At the ML-DFT (r2SCAN) level, hexagonal WIrB4 (P-6m2, no. 187) shows a θ_Debye of 617 K.
According to ML-DFT (r2SCAN), tetragonal HfZrGaZn (P4mm, no. 99) has a θ_Debye of 277 K.
According to ML-DFT (r2SCAN), monoclinic Ta2AlFe3W5N11 (C2, no. 5) has a θ_Debye of 555 K.
According to ML-DFT (r2SCAN), tetragonal Y2AgSn5 (I-42m, no. 121) has a θ_Debye of 214 K.
At the ML-DFT (r2SCAN) level, cubic Ca3MgIn2 (Pa-3, no. 205) shows a θ_Debye of 265 K.
According to ML-r²SCAN+rVV10, Zr3Te2Se4 (Cm) has a θ_Debye of 205 K.
According to ML-r²SCAN+U, FeSb3O6 (P21/c) has a θ_Debye of 334 K.
According to ML-DFT (r2SCAN), tetragonal Sr4Cr2Te3S3 (P4/mmm, no. 123) has a θ_Debye of 254 K.
At the ML-DFT (r2SCAN) level, monoclinic CaYAgSe3 (P21/m, no. 11) shows a θ_Debye of 241 K.
At the ML-r²SCAN+U level, trigonal BiCrWO6 (P-31c, no. 163) shows a θ_Debye of 416 K.
According to ML-DFT (r2SCAN), orthorhombic NaGeB3 (Pnnm, no. 58) has a θ_Debye of 651 K.
According to ML-r²SCAN+U, rhombohedral Zn2Au3CrO8 (R-3m, no. 166) has a θ_Debye of 315 K.
According to ML-DFT (r2SCAN), tetragonal LaMgCuGa2 (I-4m2, no. 119) has a θ_Debye of 325 K.
According to ML-DFT (r2SCAN), cubic Bi5AuS8 (F-43m, no. 216) has a θ_Debye of 120 K.
At the ML-DFT (r2SCAN) level, tetragonal CaSrMgPd (P4mm, no. 99) shows a θ_Debye of 216 K.
At the ML-r²SCAN+rVV10 level, AuCo2S6 (C2/m) shows a θ_Debye of 342 K.
According to ML-DFT (r2SCAN), cubic Zr11Pt4 (Fm-3m, no. 225) has a θ_Debye of 275 K.
According to ML-r²SCAN+U, rhombohedral MgMn(CO3)2 (R-3, no. 148) has a θ_Debye of 644 K.
At the ML-DFT (r2SCAN) level, monoclinic MgTa5N6 (C2/m, no. 12) shows a θ_Debye of 547 K.
According to ML-DFT (r2SCAN), tetragonal GeRhLi2 (I-4m2, no. 119) has a θ_Debye of 388 K.
According to ML-r²SCAN+rVV10, rhombohedral Sb2Te (R-3m, no. 166) has a θ_Debye of 179 K.
At the ML-DFT (r2SCAN) level, orthorhombic Sc2SnS (Cmcm, no. 63) shows a θ_Debye of 375 K.
According to ML-DFT (r2SCAN), rhombohedral Ti2MgPd3 (R-3m, no. 166) has a θ_Debye of 318 K.
According to ML-DFT (r2SCAN), orthorhombic Y2Ir5Zn5 (Pmmm, no. 47) has a θ_Debye of 319 K.